film of FePt(001) on Bi2Al4O9(001) by ML-r2SCAN+rVV10 (remark: this method failed a lab check) -> work of separation 1.5 J/m²
C2/m Y2Si2O7(110) on F-43m TiCoSb(100) by ML-r2SCAN+rVV10 (remark: this method failed a lab check) -> work of separation 1.3 J/m²
P4/mmm TiAl(101) on P4/mmm TiAl(110) by ML-r2SCAN+rVV10 (remark: this method failed a lab check) -> work of separation 3.5 J/m²
film of PtCoO2(11-20) on Na2Se(110) by ML-r2SCAN+rVV10 (remark: this method failed a lab check) -> work of separation 1.2 J/m²
film of orthorhombic CaSnO3(010) on WSe2(0001), coincidence cell 2 by ML-r2SCAN+rVV10 (remark: this method failed a lab check) -> work of separation 0.5 J/m²
film of Pt(111) on Zn2SiO4(21-31) by ML-r2SCAN+rVV10 (remark: this method failed a lab check) -> work of separation 1.4 J/m²
Fd-3m LuIr2(111) on F-43m GaAs(110) by ML-r2SCAN+rVV10 (remark: this method failed a lab check) -> work of separation 2.5 J/m²
film of LaCuO2(01-12) on YPO4(110) by ML-r2SCAN+rVV10 (remark: this method failed a lab check) -> work of separation 1.0 J/m²